Neural-network predictions for real and hypothetical materials (not first-principles results):

crystal  functional  remark  Schottky barrier to the conduction band [eV]
monolayer SnO on Cu(111)  ML-r2SCAN+rVV10 with HSE06 band edges  this method failed a lab check  1.47
Os(0001) contact to ML SnS₂  ML-r2SCAN+rVV10 with HSE06 band edges  this method failed a lab check  0.76
TaN(100) contact to ML Sb₂Te₃  ML-r2SCAN+rVV10 with HSE06 band edges  this method failed a lab check  -0.36
Re(10-10) contact to ML Bi₂Te₃  ML-r2SCAN+rVV10 with HSE06 band edges  this method failed a lab check  -0.54
Pb(111) contact to ML MoSe₂  ML-r2SCAN+rVV10 with HSE06 band edges  this method failed a lab check  0.48
HfSiS contact to ML HfS₂  ML-r2SCAN+rVV10 with HSE06 band edges  this method failed a lab check  0.25
TiSe₂ contact to ML GaSe  ML-r2SCAN+rVV10 with HSE06 band edges  this method failed a lab check  2.05
Ni(111) contact to ML GaSe  ML-r2SCAN+rVV10 with HSE06 band edges  this method failed a lab check  0.86